Pt₂Zn₄InSi (space group P-6m2, No. 187)
functional: ML-DFT-r2SCAN
T_vis of a 10 nm film: 21.3 %

Sc₄O₅ (space group I4/m, No. 87)
functional: ML-DFT-r2SCAN
T_vis of a 10 nm film: 83.7 %

Sr₄TlInBi₂As₂ (space group P-4m2, No. 115)
functional: ML-r2SCAN+rVV10
T_vis of a 10 nm film: 39.7 %

SrCa₂Pd₇Ni₂ (space group R-3m, No. 166)
functional: ML-DFT-r2SCAN
T_vis of a 10 nm film: 26.4 %

CaGa₂Si₂ (space group P-1, No. 2)
functional: ML-DFT-r2SCAN
T_vis of a 10 nm film: 17.2 %

RbNaAg₃S₄ (space group P-3m1, No. 164)
functional: ML-DFT-r2SCAN
T_vis of a 10 nm film: 90 %

Ta₃GeB₄ (space group Pmmm, No. 47)
functional: ML-DFT-r2SCAN
T_vis of a 10 nm film: 21.0 %

La8Sc21Cd32B3 (space group P4/mmm)
functional: ML-DFT-r2SCAN
T_vis of a 10 nm film: 27.0 %

DyMg₁₅Al₉InSi₃ (space group Pmmn, No. 59)
functional: ML-DFT-r2SCAN
T_vis of a 10 nm film: 11.7 %

ScV₆Al₆ (space group P6/mmm, No. 191)
functional: ML-DFT-r2SCAN
T_vis of a 10 nm film: 23.1 %

Y₄BeS₃ (space group I4/mmm, No. 139)
functional: ML-DFT-r2SCAN
T_vis of a 10 nm film: 47.0 %

La₆Co₃Ag (space group P2₁/m, No. 11)
functional: ML-DFT-r2SCAN
T_vis of a 10 nm film: 21.6 %

GaRh₆Pd (space group Fm-3m, No. 225)
functional: ML-DFT-r2SCAN
T_vis of a 10 nm film: 15.2 %

Ca₃Cd₈Ge₂IrAu₂ (space group C2, No. 5)
functional: ML-DFT-r2SCAN
T_vis of a 10 nm film: 23.5 %

Y₂U₆Zn₃FeCo₄ (space group P2₁/m, No. 11)
functional: ML-r2SCAN+rVV10
T_vis of a 10 nm film: 17.2 %

GaRhTe₄ (space group P2/m, No. 10)
functional: ML-r2SCAN+rVV10
T_vis of a 10 nm film: 22.6 %

Ni₂GaSi (space group P4/mmm, No. 123)
functional: ML-DFT-r2SCAN
T_vis of a 10 nm film: 23.6 %

TiRh₄Ga₃ (space group P4/mmm, No. 123)
functional: ML-DFT-r2SCAN
T_vis of a 10 nm film: 21.4 %

Sc6Fe2Hg (space group Immm)
functional: ML-DFT-r2SCAN
T_vis of a 10 nm film: 27.3 %

Ca₂Zn₃Ag (space group P6₃/mmc, No. 194)
functional: ML-DFT-r2SCAN
T_vis of a 10 nm film: 31.2 %

MoIrPt (space group Imm2, No. 44)
functional: ML-DFT-r2SCAN
T_vis of a 10 nm film: 8.9 %

Sr₂Pt₆SiGe (space group R-3m, No. 166)
functional: ML-DFT-r2SCAN
T_vis of a 10 nm film: 26.3 %

Sr₂Au₃Si₄Bi (space group P-4m2, No. 115)
functional: ML-DFT-r2SCAN
T_vis of a 10 nm film: 24.3 %

SrAl₃N₂ (space group Immm, No. 71)
functional: ML-DFT-r2SCAN
T_vis of a 10 nm film: 50.1 %

TiRhIn (space group P4/mmm, No. 123)
functional: ML-DFT-r2SCAN
T_vis of a 10 nm film: 20.8 %

Y3HgS2 (space group C2/m)
functional: ML-DFT-r2SCAN
T_vis of a 10 nm film: 42.8 %

Ca₂RhW₆ (space group Pmm2, No. 25)
functional: ML-DFT-r2SCAN
T_vis of a 10 nm film: 20.3 %

VCrRu₂Rh₃ (space group Immm, No. 71)
functional: ML-DFT-r2SCAN
T_vis of a 10 nm film: 8.18 %

Zr2Ni4Cu3 (space group C2/m)
functional: ML-DFT-r2SCAN
T_vis of a 10 nm film: 20.2 %

TaRuP (space group Pnma)
functional: ML-DFT-r2SCAN
T_vis of a 10 nm film: 14.9 %

MgNi₄Pt₆ (space group I-42m, No. 121)
functional: ML-DFT-r2SCAN
T_vis of a 10 nm film: 19.1 %

Ta₂MnNi (space group P4/mmm, No. 123)
functional: ML-DFT-r2SCAN
T_vis of a 10 nm film: 17.1 %